Machine-learning estimates, not calculations

R-3m Sb(0001) on P-3m1 La2O3(01-11) by estimated r²SCAN+rVV10 (remark: this method failed a lab check: work of separation) => work of separation 0.41 J/m²